Surrogate-model predictions

According to surrogate r2SCAN+rVV10, YB₁₂(100) (Fm-3m) deposited on Bi₂TeO₆(010) (Cmce) (remark: this method failed a lab check: work of separation) has a work of interfacial separation of 3.7 J/m².
At the surrogate r2SCAN+rVV10 level, YZn(111) (Pm-3m) deposited on AlB₂(0001) (P6/mmm) shows a work of interfacial separation of 3.5 J/m².
According to surrogate r2SCAN+rVV10, the Co(0001)/Pd₂Si(0001) (Fe2P structure) interface (remark: this method has passed no lab check, and failed one on pairs that react) has a work of separation (WoS) of 3.3 J/m².
At the surrogate r2SCAN+rVV10 level, Fm-3m KBr(100) on Fm-3m NaI(100) shows a work of interfacial separation of 0.4 J/m².
According to surrogate r2SCAN+rVV10, MgIn₂S₄(100) (Fd-3m) deposited on ZrO₂(001) (P4₂/nmc) has a work of interfacial separation of 0.7 J/m².
At the surrogate r2SCAN+rVV10 level, LaAsTe(001) (Pnma) deposited on NdS₂(100) (P2₁/c) shows a work of interfacial separation of 1.1 J/m².
At the surrogate r2SCAN+rVV10 level, TiRu(100) (Pm-3m) deposited on Nb₃Al₂C(100) (P4₁32) shows a work of interfacial separation of 5 J/m².
At the surrogate r2SCAN+rVV10 level, P6/mmm SrPd5(11-21) on Pnma BaI2(001) (remark: this method failed a lab check: work of separation) shows a work of interfacial separation of 0.9 J/m².
At the surrogate r2SCAN+rVV10 level, Ba₂Nb₅O₉(001) (P4/mmm) deposited on ZnCr₂O₄(100) (Fd-3m) (remark: this method failed a lab check: work of separation) shows a work of interfacial separation of 2.2 J/m².
At the surrogate r2SCAN+rVV10 level, Cmce CoGe2(111) on P-3m1 La2O3(0001) (remark: this method failed a lab check: work of separation) shows a work of interfacial separation of 0.8 J/m².
At the surrogate r2SCAN+rVV10 level, Pd₄Se(110) (P-42₁c) deposited on YSi₂(001) (I4₁/amd) shows a work of interfacial separation of 4.4 J/m².
At the surrogate r2SCAN+rVV10 level, YbIn(100) (Pm-3m) deposited on YSe(100) (Fm-3m) shows a work of interfacial separation of 1.3 J/m².
According to surrogate r2SCAN+rVV10, Ti(0001) on HfSi(210) (FeB structure) (remark: this method has passed no lab check, and failed one on pairs that react) has a work of separation (WoS) of 3.8 J/m².
According to surrogate r2SCAN+rVV10, Ni₃Sn₄(20-1) (C2/m) deposited on Ir(111) (Fm-3m) has a work of interfacial separation of 3.5 J/m².
At the surrogate r2SCAN+rVV10 level, Ca₂Ta₂O₇(100) (Fd-3m) deposited on TiO₂(112) (I4₁/amd) shows a work of interfacial separation of 1.4 J/m².
According to surrogate r2SCAN+rVV10, NaYS₂(10-14) (R-3m) deposited on KNbO₃(100) (Amm2) has a work of interfacial separation of 0.5 J/m².